Machine-learning estimates, not calculations

Compound	Method	Remark	Work of separation (WoS) [J m⁻²]
CuZn (110)/YAlO<sub>3</sub> (010)	estimated r²SCAN+rVV10	this method failed a lab check: a work of adhesion's change between two substrates	1.78